Estimated by a model fitted to DFT

Within ML-r²SCAN+rVV10, La(111) in contact with tungsten carbide-structured MoC(10−11) (remark: this method has passed no lab check, and failed one on pairs that react) is found to have a separation work of 3 J/m^2.
the Ni3P(110)/YPo(100) interface was studied in ML-r²SCAN+rVV10, where its ideal work of separation (W_sep) equals 1.9 J/m^2.
Within ML-r²SCAN+rVV10, the PdCoO2(0001)/V(100) interface is found to have an ideal work of separation (W_sep) of 5.5 J/m^2.
the NiMnSb(111)/hexagonal YSi2(11-20) interface was studied in ML-r²SCAN+rVV10, where its ideal work of separation (W_sep) equals 2.8 J/m^2.
Within ML-r²SCAN+rVV10, the Ti2O(01-11)/CoGe2(110) interface is found to have an ideal work of separation (W_sep) of 3.3 J/m^2.
I4/mcm W2B(211) on I4/mmm Y2BiO2(101) was studied in ML-r²SCAN+rVV10, where its ideal work of separation (W_sep) equals 1.9 J/m^2.
the TmMg(110)/Ta(110) interface was studied in ML-r²SCAN+rVV10, where its ideal work of separation (W_sep) equals 3.1 J/m^2.
the NbPd3(112)/Pt3Si(110) interface was studied in ML-r²SCAN+rVV10, where its ideal work of separation (W_sep) equals 3.9 J/m^2.
Tl(0001) in contact with molybdenum disilicide-structured WSi2(001) was studied in ML-r²SCAN+rVV10 (remark: this method has passed no lab check, and failed one on pairs that react), where its separation work equals 1.5 J/m^2.
TiAl(101) in contact with C-terminated antiperovskite-structured Ti3AlC(001) was studied in ML-r²SCAN+rVV10 (remark: this method has passed no lab check, and failed one on pairs that react), where its separation work equals 3.4 J/m^2.
Within ML-r²SCAN+rVV10, the ThN(111)/TbHg(110) interface is found to have an ideal work of separation (W_sep) of 2.5 J/m^2.
Within ML-r²SCAN+rVV10, Fm-3m LaSb(100) on Pna21 CdP2(100) (remark: this method failed a lab check: work of separation) is found to have an ideal work of separation (W_sep) of 0.8 J/m^2.
Within ML-r²SCAN+rVV10, Na(110) in contact with γ-LiAlO2-structured LiAlO2(100) (remark: this method failed a lab check: a work of adhesion's change between two substrates) is found to have a separation work of 0.3 J/m^2.
Pm-3m VRh3(100) on Fm-3m Ag(100) was studied in ML-r²SCAN+rVV10, where its ideal work of separation (W_sep) equals 3.2 J/m^2.
the Ta2GaC(0001)/Sr2Si(100) interface was studied in ML-r²SCAN+rVV10 (remark: this method failed a lab check: work of separation), where its ideal work of separation (W_sep) equals 1.4 J/m^2.
Within ML-r²SCAN+rVV10, the Ti5Si3(0001)/Nb(110) interface is found to have an ideal work of separation (W_sep) of 4 J/m^2.
Within ML-r²SCAN+rVV10, the CaZn2P2(10-11)/BiOBr(001) interface is found to have an ideal work of separation (W_sep) of 0.4 J/m^2.
the V3B2(110)/In(101) interface was studied in ML-r²SCAN+rVV10, where its ideal work of separation (W_sep) equals 3 J/m^2.
Within ML-r²SCAN+rVV10, the K3OI(100)/CsPbCl3(100) interface is found to have an ideal work of separation (W_sep) of 1.2 J/m^2.
the SrAgP(0001)/CaGa4O7(20-1) interface was studied in ML-r²SCAN+rVV10, where its ideal work of separation (W_sep) equals 2.2 J/m^2.
Within ML-r²SCAN+rVV10, Pm-3m Fe4N(111) on P63/mmc Ho(0001) is found to have an ideal work of separation (W_sep) of 3.7 J/m^2.
Within ML-r²SCAN+rVV10, the TiN(100)/Pd3B(001) interface is found to have an ideal work of separation (W_sep) of 2.1 J/m^2.
Ga(010) in contact with C-terminated ζ-Fe2N-structured W2C(110) was studied in ML-r²SCAN+rVV10 (remark: this method has passed no lab check, and failed one on pairs that react), where its separation work equals 2.2 J/m^2.
Within ML-r²SCAN+rVV10, the body-centered cubic W(100)/Cu2CdSiSe4(010) interface (remark: this method failed a lab check: work of separation) is found to have an ideal work of separation (W_sep) of 2.5 J/m^2.